Estimates, from a fitted model

# ML-estimated high-frequency relative permittivity; ML-estimated Debye temperature [kelvins]; ML-estimated linear thermal expansion coefficient [10⁻⁶/K]; ML-estimated band gap [electronvolts]; ML-estimated formation enthalpy [eV/atom]
Cs₂LaBr₅, 3.05 134 34 5.5 -2.24
Ge₃(GaO₃)₄, 3.13 465 4.3 5.0 -2.11
AlGa₂Sb₃, 12.5 279 6.1 1.1 -0.25
Al₀.₁₂Ga₀.₃₈In₀.₅P₀.₂₅As₀.₇₅, 10.2 296 6.2 1.3 -0.39
Al2FeS4 (Fd-3m), 6.2 413 9 2.0 -1.14
HfCNCl4, 3.08 153 21 4.4 -1.20
FeOI, 6.3 211 17 1.8 -1.05
Er₅Fe₃Ru₂O₁₆, 5.6 436 8 1.2 -2.73
Al₀.₇In₀.₃N (P6₃mc), 4.68 656 4.3 3.7 -1.13
Gd₂SeGe₂Te₄ (R-3m), 19.9 198 15 0.57 -0.99
K₂Zn₁₁Sb₆As₂, 12.8 178 24 0.36 -0.24
Ag₂ZrI₆, 5.3 115 25 2.1 -0.75
Ir₃Fe₂Ge₃O₁₂, 5.0 391 5.6 1.7 -1.39
TeH₂O₃, 3.69 274 22 4.3 -1.02
SrTi₄Cd₃O₁₂, 5.5 519 10 3.1 -2.77
RbHoSiO₄ (Pnma), 2.95 403 10 6.7 -3.33